Machine-learning estimates, not calculations

{"formula": "monoclinic hafnium oxide", "case": "arsenic–manganese complex (AsHf–MnHf)", "xc": "ML-HSE06", "association energy ((As_Hf-Mn_Hf)⁺ from As_Hf⁺ + Mn_Hf⁰, isolated defects minus complex) [eV]": 0.24}
{"formula": "cubic yttrium oxide", "case": "germanium–lithium complex (Ge_Y–Li_i)", "xc": "surrogate HSE06", "association energy ((Ge_Y-Li_i)⁰ from Ge_Y⁻ + Li_i⁺, isolated defects minus complex) [eV]": 0.76}
{"formula": "α-Al2O3", "sg": "R-3c", "case": "Fe on Al's site next to Y on Al's site", "xc": "surrogate HSE06", "association energy (neutral pair from neutral constituents, isolated defects minus complex) [eV]": 0.17}
{"formula": "diamond cubic silicon", "sg": "Fd-3m, #227", "case": "carbon–manganese complex (C_i–Mn_i)", "xc": "estimated HSE06", "association energy ((C_i-Mn_i)⁻ from C_i⁻ + Mn_i⁰, isolated defects minus complex) [eV]": 2.23}
{"formula": "wurtzite gallium nitride", "case": "cadmium–sodium complex (CdGa–NaGa)", "xc": "ML-predicted HSE06", "association energy (neutral pair from neutral constituents, isolated defects minus complex) [eV]": 0.61}
{"formula": "wurtzite aluminum nitride", "sg": "P6_3mc, #186", "case": "gallium–zirconium complex (GaN–ZrAl)", "xc": "ML-predicted HSE06", "association energy (neutral pair from neutral constituents, isolated defects minus complex) [eV]": 2.4}
{"formula": "zinc blende gallium arsenide", "case": "lanthanum–silicon complex (LaGa–SiAs)", "xc": "ML-predicted HSE06", "association energy (neutral pair from neutral constituents, isolated defects minus complex) [eV]": 0.17}
{"formula": "h-boron nitride", "sg": "P6_3/mmc, #194", "case": "boron–sodium complex (B_N–Na_i)", "xc": "surrogate HSE06", "association energy ((B_N-Na_i)⁰ from B_N⁻ + Na_i⁺, isolated defects minus complex) [eV]": 1.71}
{"formula": "low quartz (silica)", "case": "carbon–yttrium complex (CSi–YSi)", "xc": "ML-predicted HSE06", "association energy (Fermi level at the conduction band minimum, isolated defects minus complex) [eV]": 0.75}
{"formula": "HfSiO4", "sg": "I41/amd", "case": "Fe on Hf's site next to In on Si's site", "xc": "ML-estimated HSE06", "association energy ((Fe_Hf-In_Si)⁻ from Fe_Hf⁰ + In_Si⁻, isolated defects minus complex) [eV]": 0.55}
{"formula": "monoclinic IGZO", "sg": "P2/m, #10", "case": "magnesium–titanium complex (MgGa–TiZn), an ordered alloy", "xc": "ML-estimated HSE06", "association energy (Fermi level in the middle of the gap, isolated defects minus complex) [eV]": 0.77}